Estimates for ideal, clean interfaces

1. Fm-3m NbN(100) on I-4 BPO4(100): ML-predicted r2SCAN+rVV10 (remark: this method failed a lab check: work of separation) work of separation per unit area 0.71 J/m2
2. cubic RbBr(110) covered by cubic Ir(111): ML-predicted r2SCAN+rVV10 (remark: this method failed a lab check: work of separation) work of separation per unit area 0.61 J/m2
3. BaO(001) (rock salt structure) with a Ce(001) overlayer: ML-predicted r2SCAN+rVV10 (remark: this method failed a lab check: a work of adhesion's change between two substrates) interface separation energy 1.15 J/m2
4. C2/m Pt3Si(110) on Pm-3m KZnF3(100): ML-predicted r2SCAN+rVV10 (remark: this method failed a lab check: work of separation) work of separation per unit area 0.99 J/m2
5. trigonal Ni2In3(01-11) covered by hexagonal Hf(0001): ML-predicted r2SCAN+rVV10 work of separation per unit area 3.07 J/m2
6. tetragonal Co2B(211) covered by face-centered cubic Au(100): ML-predicted r2SCAN+rVV10 work of separation per unit area 3.25 J/m2
7. tetragonal NbPd3(112) covered by 3C-Ag(111): ML-predicted r2SCAN+rVV10 work of separation per unit area 3.07 J/m2
8. orthorhombic Pd2B(010) covered by cubic Pd16S7(110): ML-predicted r2SCAN+rVV10 work of separation per unit area 3.28 J/m2